Neural-network predictions for materials that may not exist

According to ML-r²SCAN+rVV10, LiTeS (P1, No. 1) has a m_h of 0.6 m_e. At the ML-r²SCAN+rVV10 level, Ac2GeI2 (R-3m) shows a m_h of 1.6 m_e. According to ML-r²SCAN with HSE06 band edges, aluminum on the hafnium site in Sr2HfO4 (I41/acd, No. 142) (remark: further charges may be stable) has a transition level ε(0/1-) measured from the VBM of 1.3 eV. At the ML-r²SCAN+rVV10 level, amorphous tin indium gallium germanium oxide (Sn0.43In0.27Ga0.19Ge0.11O1.77) (remark: a learned potential made the glass) shows a density of 6.3 g/cc. According to ML-r²SCAN+U, Cr2TaO6 (Pna21, No. 33) (T = 300 K) has a κ_L (isotopically pure) of 9 W m-1 K-1. At the ML-DFT-r2SCAN level, a dilute Te impurity in Ir (iridium) (Fm-3m, No. 225) shows a solution energy relative to the elemental solute of 2.6 eV. According to ML-HSE06+SOC, a GaAsSb (Sb content 62.5%)/Hg0.375Zn0.625S0.0625Se0.9375 heterostructure on a (110) In0.875Ga0.125As substrate (remark: this method failed a lab check) has a VBM of GaAs0.375Sb0.625 relative to Hg0.375Zn0.625S0.0625Se0.9375 of 0.9 eV. At the ML-r²SCAN+rVV10 level, MgGeF6·6H2O (P21/c) shows an electron effective mass of 0.6 m_e. According to ML-r²SCAN+U, Ba2Fe(HNb2O7)(Nb2O7) (R3) has a m_h of 6 m_e. According to ML-r²SCAN+rVV10, a-Se-Nb (13 at.% Nb, balance Se) (remark: a learned potential made the glass) has an elastic modulus of 16 GPa. According to ML-DFT-r2SCAN, Ta12GaCu2As3C6 (R3m) has an estimated band gap of 0.0 eV. According to ML-DFT-r2SCAN, a-Si18.7Al17.9Zr3.2O39.8N20.5 (remark: a learned potential made the glass) has a static relative permittivity of 9. At the ML-DFT-r2SCAN level, Cs3LaF7 (Cm, No. 8) shows an ion-clamped dielectric constant (r²SCAN) of 2.6. At the ML-r²SCAN with HSE06 band edges level, sulfur on the nitrogen site in Al6C3N2 (R-3m, No. 166) (Δμ at the growth limit of lowest defect ΔH_f) (remark: further charges may be stable) shows a formation energy ΔE_f with the Fermi level at the center of the bandgap of 1.2 eV. According to ML-r²SCAN+rVV10, a-Al30.6Si13.8O20N35.6 (remark: a learned potential made the glass) has a density of 3.1 g/cc. According to ML-DFT-r2SCAN, Hf2VCr3 (P63/mmc, No. 194) has a formation energy per atom of 0.1 eV/atom. At the ML-DFT-r2SCAN level, LaScAlSi (011) (Pmc21, No. 26) shows a surface formation energy of 1.2 J m⁻². At the ML-DFT-r2SCAN level, MoNi3 on top of N-terminated diamond(110) shows an energy per unit interface area of 5.1 J m⁻². At the ML-DFT-r2SCAN level, La8Bi3As9S3O (R3m, No. 160) shows an estimated band gap of 0.0 eV. According to ML-r²SCAN with HSE06 band edges, a gallium-on-actinium antisite defect in Ac4Ga2O9 (P21/c, No. 14) (Δμ at the growth limit of lowest defect ΔH_f) (remark: further charges may be stable) has a formation energy ΔE_f with the Fermi level at the center of the bandgap of 2.1 eV. According to ML-DFT-r2SCAN, Ba2CaTi4NiAu (P-1, No. 2) has a bulk elastic modulus of 34 GPa. At the ML-DFT-r2SCAN level, YNi3 on CdTe(001) shows an energy per unit interface area of -0.1 J m⁻². According to ML-DFT-r2SCAN, a dilute Pd solute in Mg (P63/mmc) has a solution energy relative to the elemental solute of -1.2 eV. According to ML-r²SCAN+U and HSE06, PdSeO3·2H2O (P21/c, No. 14) has a high-frequency dielectric constant ε_∞ of 3.0. According to ML-DFT-r2SCAN, Na8PtO6 (P-1) has an electron effective mass of 10 m_e. At the ML-DFT-r2SCAN level, Ti2O(PO4)2 (P-1, No. 2) (T = 300 K) shows a κ_L (isotopically pure) of 2.8 W m-1 K-1. According to ML-HSE06+SOC, In0.3125Ga0.6875As/Zn0.9375Cd0.0625Se0.8125Te0.1875 on GaAs(110) (remark: this method failed a lab check) has a CBM of Zn0.9375Cd0.0625Se0.8125Te0.1875 relative to In0.3125Ga0.6875As of 0.4 eV. According to ML-DFT-r2SCAN, Rb2GaF5 (001) (Pnma, No. 62) has a surface formation energy of 0.2 J m⁻². According to ML-DFT-HSE06, Zr2GeO6 (C2/c, No. 15) has a high-frequency dielectric constant ε_∞ of 4.0. At the ML-r²SCAN+rVV10 level, C8H24N6NiO4 (P-1, No. 2) shows an electron effective mass of 13 m_e. At the ML-r²SCAN and HSE06 level, Sr3CaLa2Si2O11 (Fd-3m, No. 227) shows a static ε_r of 21. According to ML-r²SCAN+rVV10, Ba4Al14As6Se15 (Imm2, No. 44) has a m_h of 1.9 m_e.